Approximate values from a learned model for materials that may not exist (not calculations).

Within ML-DFT-HSE06, SrSnN2 (P3m1) is found to have a predicted band gap of 1.7 eV.